Machine-learning estimates for real and hypothetical materials (not first-principles results)

With ML-r2SCAN meta-GGA, we obtain for the (100) surface of YCu2 (Fd-3m) a work function of 3.26 eV. Calculations on the (10-10) facet of Co6Ge2Sn (P-62m, hexagonal) with ML-r2SCAN meta-GGA yield a work function of 4.62 eV.